Meanwhile, the ML-estimated dielectric constant ε_∞ of Rb2FeCl5 is 3.4.
K2Sr3Br8 shows an ML-estimated optical dielectric constant of around 2.88.